- BCdF₁₀Ta in C2, no. 5: ML-r2SCAN predicted E_gap 6.30 eV
- Sr solute in Co at 650 K: ML-r2SCAN free energy of solute segregation to grain boundaries -1.99 eV
- CuGaMnSe₃ in Cm, no. 8: ML-DD-r2SCANH with spin-orbit coupling predicted E_gap 1.52 eV
- CaSe₂Te₂Y₂ in P2/m, no. 10: ML-r2SCAN+rVV10 (remark: without LO-TO splitting) top zone-centre optical mode 224 cm^-1
- orthorhombic Nb₂C(100) on an orthorhombic Pd₂B(010) substrate: ML-r2SCAN+rVV10 (remark: this method failed a lab check) work of separation (WoS) 3.70 J/m2
- CaGa₂Mg₂N₄ in C2/m, no. 12: ML-HSE06 formation energy from the elements -0.67 eV/atom
- RbRhTe₂ in R3̄m, no. 166: ML-r2SCAN and r2SCAN+rVV10 electronic contribution to the dielectric constant 11.9
- Zr₀.₈Sc₀.₂O₁.₉ deposited on Si: ML-r2SCAN with hybrid band edges (remark: a learned potential made the glass; this method failed a lab check) conduction band offset (Zr₀.₈Sc₀.₂O₁.₉ relative to Si) 1.19 eV